crystal	symmetry	method	birefringence
sodium dysprosium tungstate	P2/c	ML-hybrid DFT (HSE06)	0.100
Ga<sub>2</sub>(AsO<sub>4</sub>)N	P2<sub>1</sub>/m, No. 11	ML-r²SCAN+U and HSE06	0.077
N<sub>3</sub>NbO<sub>7</sub>	Aem2, No. 39	ML-hybrid DFT (HSE06)	0.160
KNa<sub>2</sub>CrO<sub>4</sub>	I-42m, No. 121	ML-hybrid DFT (HSE06)	0.014